{"compound": "Sr10Nb6O25", "space_group": "Pca21", "method": "ML-r²SCAN+rVV10", "B_0 [GPa]": 114}
{"compound": "Sr3Ga4Al2", "space_group": "C2/m", "method": "ML-DFT-r2SCAN", "B_0 [GPa]": 46}
{"compound": "AgNi(SeO4)F", "space_group": "P-1, triclinic", "method": "ML-r²SCAN+U", "B_0 [GPa]": 71}
{"compound": "SrGa2SnP4", "space_group": "I-4, tetragonal", "method": "ML-DFT-r2SCAN", "B_0 [GPa]": 59}
{"compound": "AgAl2S4", "space_group": "P2_1/m, monoclinic", "method": "ML-DFT-r2SCAN", "B_0 [GPa]": 55}
{"compound": "ZrMnRu2Ir2Al2", "space_group": "P-4m2, tetragonal", "method": "ML-DFT-r2SCAN", "B_0 [GPa]": 225}
{"compound": "Y2CoMnO6", "space_group": "P2_1/c, monoclinic", "method": "ML-DFT-r2SCAN", "B_0 [GPa]": 190}
{"compound": "Sr3Ag4Tb4", "space_group": "Immm, orthorhombic", "method": "ML-DFT-r2SCAN", "B_0 [GPa]": 39}
{"compound": "MgNbGe7Mo7C4", "space_group": "P6_3/mmc, hexagonal", "method": "ML-DFT-r2SCAN", "B_0 [GPa]": 193}
{"compound": "Na3Pd4Ge4", "space_group": "I-43m, cubic", "method": "ML-DFT-r2SCAN", "B_0 [GPa]": 80}
{"compound": "ordered Ga1.5Al0.5S3", "space_group": "Pna2_1, orthorhombic", "method": "ML-DFT-r2SCAN", "B_0 [GPa]": 36}
{"compound": "Bi2GaAsSe6", "space_group": "R3, rhombohedral", "method": "ML-r²SCAN+rVV10", "B_0 [GPa]": 29}
{"compound": "Ca2CoAs2", "space_group": "C2/m, monoclinic", "method": "ML-DFT-r2SCAN", "B_0 [GPa]": 58}
{"compound": "CaP2O6", "space_group": "P21/c", "method": "ML-DFT-r2SCAN", "B_0 [GPa]": 51}
{"compound": "La4Y4Zn6Te5", "space_group": "P-31m", "method": "ML-DFT-r2SCAN", "B_0 [GPa]": 61}
{"compound": "HPt2Si", "space_group": "Cmcm, orthorhombic", "method": "ML-DFT-r2SCAN", "B_0 [GPa]": 185}
{"compound": "NiMgSe2", "space_group": "Pmna, orthorhombic", "method": "ML-DFT-r2SCAN", "B_0 [GPa]": 67}
{"compound": "B3AsSe2", "space_group": "P3m1, trigonal", "method": "ML-r²SCAN+rVV10", "B_0 [GPa]": 60}
{"compound": "Lu3Sb5O12", "space_group": "I-43m, cubic", "method": "ML-DFT-r2SCAN", "B_0 [GPa]": 76}
{"compound": "PuAl4Fe5Si8", "space_group": "Iba2, orthorhombic", "method": "ML-DFT-r2SCAN", "B_0 [GPa]": 151}
{"compound": "Y5Fr3", "space_group": "P4/ncc", "method": "ML-DFT-r2SCAN", "B_0 [GPa]": 17}
{"compound": "C10H26O6P2Sn", "space_group": "P-1, triclinic", "method": "ML-r²SCAN+rVV10", "B_0 [GPa]": 12}
{"compound": "Lu4Pb2C", "space_group": "I4/mmm, tetragonal", "method": "ML-DFT-r2SCAN", "B_0 [GPa]": 74}
{"compound": "Nb7Si8O28(AsO4)", "space_group": "Fmm2, orthorhombic", "method": "ML-DFT-r2SCAN", "B_0 [GPa]": 207}